Predictions of a model fitted to DFT for possibly hypothetical materials (not calculations).

Within ML-r²SCAN, rhombohedral Au3Sn2Ni3Nb7Ti2 [R-3m] is found to have a reflectivity at 633 nm of 58 %.